crystal & space group & theory & remark & result \\
\hline
CsMg(BF$_{4}$)$_{3}$ & Pnn2 & ML-GW (G0W0 from r²SCAN) & - & predicted band-gap energy 11.26 eV \\
IrMo/amorphous HfO$_{2}$ interface & - & ML-DFT-r2SCAN & a learned potential made the glass; this method failed a lab check & effective gate work function φ$_{m}$,eff 4.20 eV \\
Rb2Lu2Sb2Se & I4/mmm & ML-DFT-HSE06 & - & predicted band-gap energy 0.27 eV \\
AgMg$_{3}$Zn(100) surface & P2$_{1}$/m & ML-DFT-r2SCAN & - & electron work function 3.76 eV \\